| compound | method | remark | effective metal work function [eV] |
|---|---|---|---|
| Ca3Ru on amorphous Al2O3 | ML-DFT (r2SCAN) | a learned potential made the glass; this method failed a lab check | 3.28 |
| crystalline YN on Al2O3, interfacial oxygen 2 nm⁻² | ML-DFT (r2SCAN) | a learned potential made the glass; this method failed a lab check | 4.03 |
| GaPb on HfSiO4 | ML-DFT (r2SCAN) | a learned potential made the glass; this method failed a lab check | 4.27 |
| Ag3Ir on Al2O3 | ML-DFT (r2SCAN) | a learned potential made the glass; this method failed a lab check | 4.21 |
| MoIr on ZrO2 | ML-DFT (r2SCAN) | a learned potential made the glass; this method failed a lab check | 4.33 |
| BiSi3 on ZrO2 | ML-DFT (r2SCAN) | a learned potential made the glass; this method failed a lab check | 4.02 |
| BaOs on HfSiO4 | ML-DFT (r2SCAN) | a learned potential made the glass; this method failed a lab check | 3.65 |
| Mg3Ba on amorphous Al2O3 with 4.5 O/nm² between them | ML-DFT (r2SCAN) | a learned potential made the glass; this method failed a lab check | 3.15 |
| crystalline HfMg on Al2O3 | ML-DFT (r2SCAN) | a learned potential made the glass; this method failed a lab check | 3.50 |
| CaCu on HfSiO4 | ML-DFT (r2SCAN) | a learned potential made the glass; this method failed a lab check | 3.70 |
| crystalline Ta on HfSiO4 | ML-DFT (r2SCAN) | a learned potential made the glass; this method failed a lab check | 4.08 |
| Ti3Mg on amorphous Al2O3 with 2 O/nm² between them | ML-DFT (r2SCAN) | a learned potential made the glass; this method failed a lab check | 3.51 |
| BiTa on amorphous ZrO2 with 4.5 O/nm² between them | ML-DFT (r2SCAN) | a learned potential made the glass; this method failed a lab check | 4.18 |
| crystalline Sr3ScN4 on Al2O3 | ML-DFT (r2SCAN) | a learned potential made the glass; this method failed a lab check | 3.47 |
| Sn3Ni on amorphous SiO2 | ML-DFT (r2SCAN) | a learned potential made the glass; this method failed a lab check | 4.24 |
| AgPt on amorphous HfO2 with 2 O/nm² between them | ML-DFT (r2SCAN) | a learned potential made the glass; this method failed a lab check | 5.26 |
| crystalline Nb3Tl on HfO2, interfacial oxygen 2 nm⁻² | ML-DFT (r2SCAN) | a learned potential made the glass; this method failed a lab check | 3.89 |
| Bi3Ba on Al2O3, interfacial oxygen 7 nm⁻² | ML-DFT (r2SCAN) | a learned potential made the glass; this method failed a lab check | 4.53 |
| La3Au on ZrO2 | ML-DFT (r2SCAN) | a learned potential made the glass; this method failed a lab check | 3.57 |
| crystalline Ta3MnN4 on HfO2, interfacial oxygen 4.5 nm⁻² | ML-DFT (r2SCAN) | a learned potential made the glass; this method failed a lab check | 4.75 |
| crystalline Ti3TaC4 on HfSiO4, interfacial oxygen 4.5 nm⁻² | ML-DFT (r2SCAN) | a learned potential made the glass; this method failed a lab check | 3.98 |
| crystalline Ta3Zr on amorphous HfO2 | ML-DFT (r2SCAN) | a learned potential made the glass; this method failed a lab check | 3.68 |
| HfMn on amorphous Al2O3 with 2 O/nm² between them | ML-DFT (r2SCAN) | a learned potential made the glass; this method failed a lab check | 3.64 |
| Ir3Zr on amorphous Al2O3 with 7 O/nm² between them | ML-DFT (r2SCAN) | a learned potential made the glass; this method failed a lab check | 5.30 |